(112) SmSc2WRu4 surface (space group I4/mmm); ML-DFT (r2SCAN); surface energy: 2.0 J/m²
Sr4CaO5 (space group I4/m), Dy on Sr's site; ML-hybrid DFT (HSE06) (remark: further charges may be stable; 4f levels left out); transition level above valence band (+1/0): 5.0 eV
hafnium titanium oxynitride glass (Hf0.81Ti0.19O1.195N0.537); ML-DFT (r2SCAN) (remark: a learned potential made the glass); static dielectric constant: 25
β-Al0.75In0.25GaO3/β-Al1.25In0.25Ga0.5O3 heterojunction, pseudomorphic on β-Ga2O3(010); an ML model of a dielectric-dependent hybrid + SOC (remark: this method failed a lab check); electron barrier from the first layer into the second: 0.2 eV
BaMgBiF (space group P4/nmm), Yb on Ba's site; an ML model of the study of a defect (r2SCAN+rVV10, against HSE06's band edges) (remark: further charges may be stable); defect's formation energy in mid-gap, under the growth that favours it: 0.4 eV
(201) Ba5Cl2Bi6 surface (space group Pbam); ML-DFT (r2SCAN); work function: 3.2 eV
RbCuInF6 (space group C2), at 300 K; ML-DFT (r2SCAN); isotopically pure lattice thermal conductivity: 1.1 W/(m K)
ordered Ga0.75Al0.25N (space group Pm), Ir dopant on an Al site (Ir_Al); an ML model of the study of a defect (r2SCAN, against HSE06's band edges) (remark: further charges may be stable); defect's formation energy in mid-gap, under the growth that favours it: 5.8 eV
Fe0.6B0.36C0.04 glass; ML-DFT (r2SCAN) (remark: a learned potential made the glass); formation energy: 0.0 eV/atom
AlRhPb6F13 (space group P3_221); ML-DFT (r2SCAN); bulk modulus: 50 GPa
CaMgGaAsF4 (space group P1); ML-hybrid DFT (HSE06); electronic permittivity: 3.8
Pt8In (space group I4/mmm); ML-DFT (r2SCAN); estimated band gap: 0.0 eV